Rough figures, taken from calculations and perturbed at random

With approximate HSE06, we obtain for the Al_Hf-F_O pair in HfO2 (Pca21) an energy released by the reaction Al_Hf(-1) + F_O(+1) → Al_Hf–F_O(0) of 0.85 eV.